Estimates from a network trained on simulations for known or invented materials (not simulated directly):

Task: estimate the ML-DFT-PBEsol result for PrCuSi in P4/nmm, no. 129.
Answer: room-temperature resistivity 42.3 μΩ·cm

Task: estimate the ML-r²SCAN+rVV10 result for amorphous aluminum silicon oxynitride (Si/(Al+Si) = 0.41, N/(N+O) = 0.29) (remark: a learned potential made the glass).
Answer: Young's modulus 158 GPa

Task: estimate the ML-DFT-HSE06 result for Ca₂Ta₂O₇ in Cmc2₁, no. 36.
Answer: optical dielectric constant 3.92

Q: What does ML-DFT-r2SCAN give for Ba₂B₂O₅ in P2₁/c, no. 14?
A: The optical dielectric constant is 2.87.

Task: estimate the ML-DFT-r2SCAN result for the (110) surface of Rh3YZn in Pm-3m.
Answer: vacuum work function 4.08 eV

Q: What does ML-DFT-r2SCAN give for a dilute Pd solute in In in I4/mmm?
A: The enthalpy of dissolution of the solute from its elemental form is -0.47 eV.

Q: What does ML-DFT-r2SCAN give for Ti5Sn3 on BP(110)?
A: The energy per unit interface area is 0.49 J/m².

Task: estimate the ML-r²SCAN+rVV10 result for amorphous Si78Zr22 oxynitride with 19% N (remark: a learned potential made the glass).
Answer: formation energy -2.67 eV atom⁻¹

Q: What does ML-DFT-r2SCAN give for a dilute Fe solute in Au in Im-3m?
A: The enthalpy of dissolution of the solute from its elemental form is 0.47 eV.

Q: What does ML-DFT-r2SCAN give for Bi2PdP2O7 in Imma?
A: The ε(0) is 18.5.

Q: What does ML-DFT-r2SCAN give for HfMo₂ on top of AlN(0001)?
A: The energy per unit interface area is 1.82 J/m².

Task: estimate the ML-r²SCAN with HSE06 band edges result for Ti2AlC on Ge(110) (remark: this method failed a lab check).
Answer: Schottky barrier height for electrons 0.42 eV

Q: What does ML-r²SCAN+rVV10 give for Fddd RuGa2(001) on P-421m BaSe3(100) (remark: this method failed a lab check)?
A: The work of separation per unit area is 1.51 J/m².

Q: What does ML-r²SCAN+rVV10 give for a-Ge₀.₅₆Mg₀.₂₃In₀.₂₁O₁.₆₆₅ (remark: a learned potential made the glass)?
A: The mass density (ρ) is 4.76 g/cm^3.

Q: What does ML-DFT (LDA) give for Ba₂Ca₈Ga₃Ag₃Pd in Imm2, no. 44?
A: The enthalpy of formation is -0.33 eV atom⁻¹.

Q: What does ML-DFT-r2SCAN give for dilute-limit S incorporation in W in Pm3̄n, no. 223?
A: The enthalpy of dissolution of the solute from its elemental form is 2.31 eV.